ML estimates (not first-principles results).

Ga₂S₅ (Cc, monoclinic) was studied in ML-optB86b-vdW, where its predicted electronic band gap equals 1.65 eV.